Predictions of a model fitted to DFT for materials that may not exist:

Q: What does ML-DFT (r2SCAN) give for Ba<sub>2</sub>Rh<sub>2</sub>Ge (space group C2/c, monoclinic)?
A: The width of hyperbolic range is 0.00 eV.

Task: estimate the ML-r2SCAN+SOC result for GdH<sub>6</sub>I<sub>2</sub> (space group C2/m, monoclinic).
Answer: valence spin splitting 0.0 meV

Q: What does ML-r2SCAN shifted to the HSE06 gap+SOC give for AgPbYBr<sub>6</sub> (space group P-1, triclinic)?
A: The efficiency of an ideal solar cell 0.5 μm thick by direct absorption is 1 %.

Q: What does ML-DFT (r2SCAN) give for Sr3Mg3InGa8Tc4Ir2 (space group R-3m)?
A: The reflectance (633 nm) is 48 %.